Estimates for ideal, clean interfaces

compound & functional & remark & result \\
\hline
I-42d MgSiAs2(001) on Fd-3m MgAl2O4(100) & ML-estimated r²SCAN+rVV10 & - & ideal work of separation (W$_{sep}$) 2.56 J/m² \\
cubic YP(100) deposited on chalcopyrite MgGeAs$_{2}$(001) & ML-estimated r²SCAN+rVV10 & this method failed a lab check: work of separation & ideal work of separation (W$_{sep}$) 1.34 J/m² \\
P63/mmc Zn(0001) on P4/mbm Hf3Si2(110) & ML-estimated r²SCAN+rVV10 & - & ideal work of separation (W$_{sep}$) 3.12 J/m² \\
cubic Laves phase YRh$_{2}$(110) deposited on B32 LiGa(110) & ML-estimated r²SCAN+rVV10 & - & ideal work of separation (W$_{sep}$) 2.75 J/m² \\
Cu3Au-type VIr$_{3}$(100) deposited on rock-salt ThGe(100) & ML-estimated r²SCAN+rVV10 & - & ideal work of separation (W$_{sep}$) 4.1 J/m² \\
Y(0001) coating on polar orthorhombic hafnia-type HfO$_{2}$(100) & ML-estimated r²SCAN+rVV10 & this method failed a lab check: a work of adhesion's change between two substrates & separation work 2.3 J/m² \\
tetragonal Ni$_{3}$P(110) deposited on body-centered cubic Li(110) & ML-estimated r²SCAN+rVV10 & - & ideal work of separation (W$_{sep}$) 2.27 J/m² \\
t-HfO$_{2}$(001) deposited on tetragonal K$_{2}$HgO$_{2}$(001) & ML-estimated r²SCAN+rVV10 & - & ideal work of separation (W$_{sep}$) 0.33 J/m² \\
orthorhombic Cu$_{3}$Sn(001) deposited on hexagonal SrAgP(10$\bar{1}$2) & ML-estimated r²SCAN+rVV10 & this method failed a lab check: work of separation & ideal work of separation (W$_{sep}$) 1.42 J/m² \\
hexagonal WC(11$\bar{2}$0) deposited on cubic YPd$_{3}$(100) & ML-estimated r²SCAN+rVV10 & - & ideal work of separation (W$_{sep}$) 3.7 J/m² \\
trigonal IrGe$_{4}$(10$\bar{1}$1) deposited on pyrite-type PdSb$_{2}$(100) & ML-estimated r²SCAN+rVV10 & - & ideal work of separation (W$_{sep}$) 1.47 J/m² \\
R-3c Ga2O3(10-11) on P2/c InNbO4(010) & ML-estimated r²SCAN+rVV10 & - & ideal work of separation (W$_{sep}$) 1.35 J/m² \\
body-centered cubic Mo(111) deposited on hexagonal Sc$_{5}$Ge$_{3}$(0001) & ML-estimated r²SCAN+rVV10 & - & ideal work of separation (W$_{sep}$) 4.01 J/m² \\
cubic TiRu(100) deposited on orthorhombic Ti$_{9}$Se$_{2}$(010) & ML-estimated r²SCAN+rVV10 & - & ideal work of separation (W$_{sep}$) 3.93 J/m² \\
hexagonal Ti(10$\bar{1}$1) deposited on rhombohedral RbTbSe$_{2}$(10$\bar{1}$1) & ML-estimated r²SCAN+rVV10 & this method failed a lab check: work of separation & ideal work of separation (W$_{sep}$) 1.48 J/m² \\
Fm-3m ScB12(110) on P4/mmm NbIr(101) & ML-estimated r²SCAN+rVV10 & - & ideal work of separation (W$_{sep}$) 4.52 J/m² \\
rhombohedral AlF$_{3}$(01$\bar{1}$2) deposited on cubic BAs(110) & ML-estimated r²SCAN+rVV10 & - & ideal work of separation (W$_{sep}$) 0.73 J/m² \\
hexagonal Ti$_{2}$InN(0001) deposited on tetragonal SrTiN$_{2}$(001) & ML-estimated r²SCAN+rVV10 & this method failed a lab check: work of separation & ideal work of separation (W$_{sep}$) 0.91 J/m² \\
Ca(111) on Pd2Si(10−11) (Fe2P structure) & ML-estimated r²SCAN+rVV10 & this method has passed no lab check, and failed one on pairs that react & separation work 2.57 J/m² \\
tetragonal Mn$_{2}$Au(001) deposited on cubic BP(110) & ML-estimated r²SCAN+rVV10 & this method failed a lab check: work of separation & ideal work of separation (W$_{sep}$) 2.63 J/m² \\
orthorhombic Sr$_{3}$P$_{4}$(100) deposited on tetragonal Ba$_{2}$SnO$_{4}$(001) & ML-estimated r²SCAN+rVV10 & - & ideal work of separation (W$_{sep}$) 0.57 J/m² \\
cubic Mg$_{2}$Ge(110) deposited on cubic ZrO$_{2}$(110) & ML-estimated r²SCAN+rVV10 & - & ideal work of separation (W$_{sep}$) 1.68 J/m² \\
orthorhombic YCuS$_{2}$(100) deposited on orthorhombic AgCu$_{2}$PS$_{4}$(010) & ML-estimated r²SCAN+rVV10 & - & ideal work of separation (W$_{sep}$) 0.65 J/m² \\
tetragonal Mo$_{2}$N(001) deposited on rhombohedral Y$_{2}$C(0001) & ML-estimated r²SCAN+rVV10 & - & ideal work of separation (W$_{sep}$) 2.87 J/m² \\
F-43m GaP(111)A on P41212 TeO2(110) & ML-estimated r²SCAN+rVV10 & - & ideal work of separation (W$_{sep}$) 1.07 J/m² \\
C2/m Y2Si2O7(110) on P4/nmm ThOTe(001) & ML-estimated r²SCAN+rVV10 & - & ideal work of separation (W$_{sep}$) 0.36 J/m² \\
Fm-3m Au(110) on Pnma LaYO3(001) & ML-estimated r²SCAN+rVV10 & this method failed a lab check: work of separation & ideal work of separation (W$_{sep}$) 1.3 J/m² \\
Cu3Au-type HfIr$_{3}$(110) deposited on cubic ZrMo$_{2}$(100) & ML-estimated r²SCAN+rVV10 & - & ideal work of separation (W$_{sep}$) 5.93 J/m² \\
Ag(001) coating on MgCO$_{3}$(10$\bar{1}$4) & ML-estimated r²SCAN+rVV10 & this method failed a lab check: a work of adhesion's change between two substrates & separation work 0.47 J/m² \\
TiAl3-type NbGa$_{3}$(101) deposited on face-centered cubic Pt(111) & ML-estimated r²SCAN+rVV10 & - & ideal work of separation (W$_{sep}$) 4.22 J/m² \\
cubic MgAu(111) deposited on cubic InP(111)B & ML-estimated r²SCAN+rVV10 & this method failed a lab check: work of separation & ideal work of separation (W$_{sep}$) 1.62 J/m² \\
orthorhombic Ir$_{3}$Si$_{4}$(100) deposited on ε-Ni$_{3}$N(10$\bar{1}$1) & ML-estimated r²SCAN+rVV10 & - & ideal work of separation (W$_{sep}$) 4.39 J/m² \\